# Neural-network predictions for real and hypothetical materials (not first-principles results)

Compound & Symmetry & Theory & Refractive index at long wavelengths \\
\hline
rubidium indium bromide (RbInBr6) & P1 & ML-r²SCAN+rVV10 shifted to the HSE06 gap & 1.92 \\
As2Cd2CrO19Sc6 & C2/m & ML-r²SCAN shifted to the HSE06 gap & 2.16 \\
KRbSbBrF5 & P1 & ML-r²SCAN shifted to the HSE06 gap & 1.551 \\
barium scandium palladium oxide (BaSc2PdO5) & P4/mbm & ML-r²SCAN shifted to the HSE06 gap & 2.20 \\
Ra2SeF2 & I4/mmm & ML-r²SCAN+rVV10 shifted to the HSE06 gap & 1.95 \\
Mg2LaPN4 & Pmn21 & ML-r²SCAN shifted to the HSE06 gap & 2.20 \\
C2LaS6Tl & P21/c & ML-r²SCAN+rVV10 shifted to the HSE06 gap & 2.37 \\
copper nickel vanadium oxide (CuNiV4O12) & C2 & ML-r²SCAN+U shifted to the HSE06 gap & 2.07 \\
Cl3FPtRb2 & Amm2 & ML-r²SCAN+rVV10 shifted to the HSE06 gap & 1.68 \\
K2Li2CeSe4 & C2/m & ML-r²SCAN+rVV10 shifted to the HSE06 gap & 2.28 \\
calcium strontium zirconium oxide (CaSrZr2O6) & P21 & ML-r²SCAN shifted to the HSE06 gap & 1.97 \\
BaCoNa2O8V2 & P21/c & ML-r²SCAN+U shifted to the HSE06 gap & 1.98 \\
Ca5B6Cl2O13 & P21/c & ML-r²SCAN shifted to the HSE06 gap & 1.66 \\
BaS3Te & Pnma & ML-r²SCAN+rVV10 shifted to the HSE06 gap & 2.51 \\
nickel indium molybdenum oxide (NiIn2MoO6) & C2/c & ML-r²SCAN+U shifted to the HSE06 gap & 2.26 \\
scandium magnesium zinc arsenide (ScMg2ZnAs3) & P63/mmc & ML-r²SCAN shifted to the HSE06 gap & 3.27 \\
C2LaLiO6 & P2/c & ML-r²SCAN shifted to the HSE06 gap & 1.70 \\
MgBe8Ag2GeSe4S8 & P-1 & ML-r²SCAN+rVV10 shifted to the HSE06 gap & 2.40 \\
C12H16CuN4O4 & P21/c & ML-r²SCAN+rVV10 shifted to the HSE06 gap & 1.67 \\
strontium vanadium fluoride (SrV2F12) & I-42d & ML-r²SCAN+rVV10 shifted to the HSE06 gap & 1.62 \\
FeTe & F-43m & ML-r²SCAN+rVV10 shifted to the HSE06 gap & 3.07 \\
C14H15Pt3 & Cc & ML-r²SCAN+rVV10 shifted to the HSE06 gap & 2.14 \\
C12H18O2 & P-1 & ML-r²SCAN+rVV10 shifted to the HSE06 gap & 1.68 \\
potassium lithium aluminum chloride (K2LiAlCl6) & Fm-3m & ML-r²SCAN shifted to the HSE06 gap & 1.68 \\